Machine-learning estimates, not calculations

Crystal, Symmetry, Case, Theory, Remark, Result
zinc blende gallium arsenide, #216, "diffusion of interstitial carbon, 2- charge state", ML-predicted HSE06 hybrid DFT, -, migration barrier 1.12 eV
4H-silicon carbide, #186, S_{C}-Au_{Si} complex, surrogate HSE06 hybrid DFT, -, Eb for Au_{Si}′′ + S_{C}• → (Au_{Si}-S_{C})′ (> 0 is attractive) 3.49 eV
monoclinic hafnia, #14, H_{i}-P_{Hf} complex, estimated HSE06 hybrid DFT, shallow levels aren't counted, E(2+/0) - E_VBM 3.35 eV
zinc-blende InP, F-43m, Ge on In's site next to Na on In's site, ML-predicted HSE06 hybrid DFT, -, Eb for Ge_{In}• + Na_{In}′ → (Ge_{In}-Na_{In})× (> 0 is attractive) 0.51 eV
alpha-Al2O3, R-3c, Cd on Al's site next to Fe on Al's site, estimated HSE06 hybrid DFT, -, Eb for Cd_{Al}′ + Fe_{Al}× → (Cd_{Al}-Fe_{Al})′ (> 0 is attractive) 0.17 eV
alpha-calcium fluoride, -, Va_{Ca}-Ta_{Ca} complex, surrogate HSE06 hybrid DFT, -, Eb for EF = Ev + Eg/2 (> 0 is attractive) 2.01 eV
zircon-type ZrSiO4, -, Co_{i}-Va_{Zr} complex, surrogate HSE06 hybrid DFT, -, Eb for Va_{Zr}′′ + Co_{i}•• → (Va_{Zr}-Co_{i})× (> 0 is attractive) 4.57 eV
α-tin monoxide, #129, Co_{i}-Ga_{Sn} complex, ML-HSE06 hybrid DFT, -, Eb for Ga_{Sn}′ + Co_{i}•• → (Ga_{Sn}-Co_{i})• (> 0 is attractive) 0.87 eV
α-quartz GeO2, P3121, Cl on O's site next to F on O's site, estimated HSE06 hybrid DFT, -, Eb for Cl_{O}• + F_{O}′ → (Cl_{O}-F_{O})× (> 0 is attractive) 1.53 eV
C, Fd-3m, P on C's site next to Sb on C's site, ML-predicted HSE06 hybrid DFT, shallow levels aren't counted, E(+/0) - E_VBM 3.44 eV
cubic gallium phosphide, -, Va_{P}-Sc_{Ga} complex, surrogate HSE06 hybrid DFT, -, "Eb for p-type limit, EF = Ev (> 0 is attractive) 0.16 eV"
HfSiO4, I41/amd, Al on Hf's site next to Ta on Hf's site, ML-HSE06 hybrid DFT, -, Eb for Al_{Hf}′ + Ta_{Hf}• → (Al_{Hf}-Ta_{Hf})× (> 0 is attractive) 0.38 eV